Values estimated by a neural network for known or invented materials.

When an oxygen monovacancy in Zr4Mo7SeO32 in #1 is calculated with ML-r2SCAN with HSE06 band edges (remark: further charges may be stable), the (0/+) defect level above the top of the valence band is 2.91 eV.